CaZn(CO3)2 (space group R-3), Nd at the Ca position
functional: ML-r2SCAN with HSE06 band edges
remark: further charges may be stable; 4f levels left out
(0/1-) defect level above the top of the valence band: 5.15 eV

BaGe2As2 (space group P4_2mc), S at the As position
functional: ML-hybrid DFT (HSE06)
remark: further charges may be stable
(0/1-) defect level above the top of the valence band: 0.68 eV

Ra3HfF10 (space group Cmcm), S at the F position
functional: ML-hybrid DFT (HSE06)
remark: further charges may be stable
(0/1-) defect level above the top of the valence band: 4.37 eV

ZnBeGe2N4 (space group I-4), C at the N position
functional: ML-DD-RSH-CAM
remark: further charges may be stable
(0/1-) defect level above the top of the valence band: 1.90 eV

BaHf(PO4)2 (space group C2/m), K on Ba's site
functional: ML-hybrid DFT (HSE06)
remark: further charges may be stable
(0/1-) defect level above the top of the valence band: 0.64 eV

Ca4O3S (space group Pmn2_1), N at the S position
functional: ML-DD-RSH-CAM
remark: further charges may be stable
(0/1-) defect level above the top of the valence band: 3.20 eV

La2WO6 (space group P2_12_12_1), I at the W position
functional: ML-DD-RSH-CAM
remark: further charges may be stable
(0/1-) defect level above the top of the valence band: 3.14 eV

Ta2Al2W2S7O7 (space group P-1), O vacancy
functional: ML-r2SCAN with HSE06 band edges
remark: further charges may be stable
(0/1-) defect level above the top of the valence band: 1.88 eV

MgAl2SiN4 (space group I-42m), C at the N position
functional: ML-r2SCAN with HSE06 band edges
remark: further charges may be stable
(0/1-) defect level above the top of the valence band: 2.48 eV

mercury(II) sulfide (space group P3_221), Li at the Hg position
functional: ML-r2SCAN+rVV10 with HSE06 band edges
remark: further charges may be stable
(0/1-) defect level above the top of the valence band: 0.56 eV

Hf2Pd2AlSb (space group I-42d), Sn at the Sb position
functional: ML-hybrid DFT (HSE06)
remark: further charges may be stable
(0/1-) defect level above the top of the valence band: 0.03 eV

Ga2GeSe (space group I-42d), Se on Ga's site
functional: ML-hybrid DFT (HSE06)
remark: further charges may be stable
(0/1-) defect level above the top of the valence band: 0.51 eV

Ag2P3 (space group C2/m), C at the P position
functional: ML-r2SCAN with HSE06 band edges
remark: further charges may be stable
(0/1-) defect level above the top of the valence band: 0.15 eV

Au2AlBS4 (space group I-4), Au vacancy
functional: ML-DD-RSH-CAM
remark: further charges may be stable
(0/1-) defect level above the top of the valence band: 0.11 eV

BeAl2Se4 (space group I-4), Se on Be's site
functional: ML-r2SCAN with HSE06 band edges
remark: further charges may be stable
(0/1-) defect level above the top of the valence band: 2.07 eV

InGaAs2 (space group P-4m2), Cu at the Ga position
functional: ML-r2SCAN+rVV10 with HSE06 band edges
remark: further charges may be stable
(0/1-) defect level above the top of the valence band: 0.07 eV

Mg2CdZnSe4 (space group I-42m), Li at the Zn position
functional: ML-r2SCAN+rVV10 with HSE06 band edges
remark: further charges may be stable
(0/1-) defect level above the top of the valence band: 0.60 eV

zinc gallium sulfide (space group I-4), Li at the Zn position
functional: ML-DD-RSH-CAM
remark: further charges may be stable
(0/1-) defect level above the top of the valence band: 0.76 eV

Ga4SnO7 (space group Pmn21), Al on Sn's site
functional: ML-r2SCAN with HSE06 band edges
remark: further charges may be stable
(0/1-) defect level above the top of the valence band: 3.44 eV

V3F14 (space group P2_1/c), F vacancy
functional: ML-hybrid DFT (HSE06)
remark: further charges may be stable
(0/1-) defect level above the top of the valence band: 3.50 eV

Sr3Al3Ge2SbO14 (space group P321), C at the Sb position
functional: ML-hybrid DFT (HSE06)
remark: further charges may be stable
(0/1-) defect level above the top of the valence band: 1.93 eV

Zn2V2O7 (space group P21/c), V vacancy
functional: ML-r2SCAN with HSE06 band edges
remark: further charges may be stable
(0/1-) defect level above the top of the valence band: 2.29 eV

ScInO3 (space group R-3), C at the O position
functional: ML-hybrid DFT (HSE06)
remark: further charges may be stable
(0/1-) defect level above the top of the valence band: 3.31 eV

K4GeO4 (space group P-1), N on O's site
functional: ML-hybrid DFT (HSE06)
remark: further charges may be stable
(0/1-) defect level above the top of the valence band: 3.14 eV

SnGeO4 (space group Cmmm), C at the O position
functional: ML-hybrid DFT (HSE06)
remark: further charges may be stable
(0/1-) defect level above the top of the valence band: 2.51 eV

kesterite Ag2ZnSiSe4, N at the Se position
functional: ML-hybrid DFT (HSE06)
remark: further charges may be stable
(0/1-) defect level above the top of the valence band: 0.15 eV

thorium nitride iodide (space group P4/nmm), Th self-interstitial
functional: ML-DD-RSH-CAM
remark: further charges may be stable
(0/1-) defect level above the top of the valence band: 3.39 eV

Li2In2TeS3 (space group P2_1/m), N at the S position
functional: ML-r2SCAN with HSE06 band edges
remark: further charges may be stable
(0/1-) defect level above the top of the valence band: 0.62 eV

GaIn2Sb3 (space group Cc), Fe at the Ga position
functional: ML-r2SCAN+rVV10 with HSE06 band edges
remark: further charges may be stable
(0/1-) defect level above the top of the valence band: 0.21 eV

CuZnGaSe3 (space group Cm), Br at the Se position
functional: ML-r2SCAN with HSE06 band edges
remark: further charges may be stable
(0/1-) defect level above the top of the valence band: 1.32 eV

GaAlF6 (space group R-3), S at the F position
functional: ML-r2SCAN with HSE06 band edges
remark: further charges may be stable
(0/1-) defect level above the top of the valence band: 6.14 eV

Cs2Li4SbAs (space group Pmm2), As vacancy
functional: ML-r2SCAN with HSE06 band edges
remark: further charges may be stable
(0/1-) defect level above the top of the valence band: 1.64 eV